crystal	space group	theory	optical index n
Se1 Sr3 Te2	Immm	ML-HSE06	2.26
Al2 As2 Ca1 F2 O8	P212121	ML-HSE06	1.657
Co7 F34 Fe6 Mn1	C2/m	ML-r2SCAN+U and HSE06	1.633
B2 O11 Ti4	C2/c	ML-HSE06	2.19
C10H16Li4Br2O10	P-1	ML-HSE06	1.540
LaAuS3	Pna21	ML-HSE06	2.82
Cd1 Mo1 O6 Sr2	Fm-3m	ML-HSE06	2.09
Cr2 Mn2 O10 Ta1 Zn1	C2/c	ML-HSE06	2.32
double perovskite La2TiMnO6	-	ML-r2SCAN+U and PBEsol+U	2.41
As4 Be1 Ge2 Mg1	I-4	ML-r2SCANh, of the electrons alone, at long wavelengths	3.21
ScReO3	P63/mmc	ML-r2SCAN+U and HSE06	2.58
Ca1 Cu1 S1 Te2 Y1	Cmcm	ML-r2SCAN	2.92
As2 K4 O7	P63/mmc	ML-HSE06	1.521
tetragonal dizinc titanate	-	ML-r2SCANh, of the electrons alone, at long wavelengths	2.11
O9 P2 Sb2 Tl2	P21	ML-r2SCAN, of the electrons alone, at long wavelengths	1.90
F6 O4 Sn1 Zr3	Fm-3m	ML-HSE06	1.98
Ba1 O1 P1 Y1	R-3m	ML-r2SCAN	2.52
Ca6VO8	I4/mmm	ML-HSE06	1.88
Ca1 O12 Sc2 Sr3 Ta2	Pn-3	ML-r2SCAN, of the electrons alone, at long wavelengths	2.07
Ba2 Cs1 O5 Pu1	Immm	ML-HSE06	1.94
Ca1 Fe2 O5 Sr1	P4/mmm	ML-HSE06	2.14
Fe1 O8 V4	Cmc21	ML-r2SCAN+U and HSE06	2.60
Er2 O14 S2 Te2 Zn1	P-1	ML-r2SCAN	1.81
CaLaCoTaO6	Pc	ML-HSE06	2.08
As2 Co2 O8 Sr1	R-3	ML-HSE06	1.83
Ba7Hf2Nb4S21	R-3m	ML-r2SCAN	3.01
B1 Ca3 O3 P1	P63/mmc	ML-HSE06	2.10
Ba3 Ge4 In2 O14	P213	ML-r2SCAN	1.82
Cu1 O2 Sr1	P3m1	ML-r2SCAN	2.19
K3Zn2NiF9	P21/m	ML-r2SCAN+U and HSE06	1.469
Ba2MgH6	P-3m1	ML-HSE06	2.07
Li4 O12 Te2 Th1 Ti1	Cm	ML-r2SCAN	2.02